α-Ga2O3(0001) with an IrGa overlayer
functional: ML-DFT-r2SCAN
specific interfacial energy: 1.1 J m-2

Pt3Zn on Ge(110)
functional: ML-DFT-r2SCAN
specific interfacial energy: -0.4 J m-2

gallium nitride (000-1) with a dinickel phosphide overlayer
functional: ML-DFT-r2SCAN
specific interfacial energy: 1.4 J m-2

TiZn2 on InP(110)
functional: ML-DFT-r2SCAN
specific interfacial energy: 0.4 J m-2

HfW2 on AlGaN2(0001)
functional: ML-DFT-r2SCAN
specific interfacial energy: -0.8 J m-2

β-Ga2O3(-201) with a nickel germanide overlayer
functional: ML-DFT-r2SCAN
specific interfacial energy: 1.5 J m-2

SiGe(110) with a TaPd2 overlayer
functional: ML-DFT-r2SCAN
specific interfacial energy: 0.2 J m-2

zinc oxide (0001) with an Au3Cu overlayer
functional: ML-DFT-r2SCAN
specific interfacial energy: 1.0 J m-2

boron arsenide (001) with a ZrPt3 overlayer
functional: ML-DFT-r2SCAN
specific interfacial energy: 1.1 J m-2

ZrGe2 on ZnO(0001)
functional: ML-DFT-r2SCAN
specific interfacial energy: -2.6 J m-2

AlGaN2(0001) with a CoGa overlayer
functional: ML-DFT-r2SCAN
specific interfacial energy: 1.4 J m-2

LuSi on Ge(001)
functional: ML-DFT-r2SCAN
specific interfacial energy: 0.3 J m-2